## largely disordered CuNi on amorphous HfO2
ML-r²SCAN results
remark: a learned potential made the glass; this method failed a lab check
effective workfunction Φ_eff: 4.46 eV

## Co₄MnTa [P3m1]
ML-r²SCAN results
ΔHf: -0.11 eV/atom

## Gd4Au2O9 [Pbcn], B on O's site
ML-HSE results
remark: further charges may be stable
acceptor ionization energy (0/−1): 2.54 eV

## NaIn4Mo3Re4O27 [Pmc21], (210) surface
ML-r²SCAN results
specific surface energy: 0.70 J m⁻²